Estimated by a model fitted to DFT

Crystal & Theory & Remark & Ideal work of separation [J/m2] \\
\hline
cubic YIr$_2$ (111) on top of TaN (11$\bar{2}$0) [P$\bar{6}$2m] & estimated r2SCAN+rVV10 & - & 3.17 \\
C15 NdPt$_2$ (100) on top of cubic Li$_2$Te (110) & estimated r2SCAN+rVV10 & this method failed a lab check: work of separation & 1.2 \\
hexagonal V$_2$AlC (0001) on top of tetragonal NbAs (001) & estimated r2SCAN+rVV10 & - & 4.88 \\
orthorhombic P (010) on top of orthorhombic LaFeO$_3$ (100) & estimated r2SCAN+rVV10 & - & 0.44 \\
I4/mmm TiGa3(112) on I4/mmm Gd2BiO2(101) & estimated r2SCAN+rVV10 & - & 1.47 \\
Cu (111)/CaMoO$_4$ (112) interface & estimated r2SCAN+rVV10 & this method failed a lab check: a work of adhesion's change between two substrates & 0.7 \\
hexagonal perovskite Ba$_5$Nb$_4$O$_{15}$ (0001) on top of rhombohedral InF$_3$ (01$\bar{1}$2) & estimated r2SCAN+rVV10 & - & 0.5 \\
tetragonal CuAu (110) on top of cubic TiIr$_3$ (111) & estimated r2SCAN+rVV10 & - & 3.64 \\
Ti (0001)/Mo$_2$B (101) interface & estimated r2SCAN+rVV10 & this method has passed no lab check, and failed one on pairs that react & 5.17 \\
Pbca HfO2(010) on P42/mnm Bi2MgO6(101) & estimated r2SCAN+rVV10 & - & 2.83 \\
cubic Sc$_3$InN (110) on top of orthorhombic PtO$_2$ (110) & estimated r2SCAN+rVV10 & this method failed a lab check: work of separation & 4.79 \\
Cu (111)/Al-terminated V$_2$AlC (0001) interface & estimated r2SCAN+rVV10 & this method has passed no lab check, and failed one on pairs that react & 3.46 \\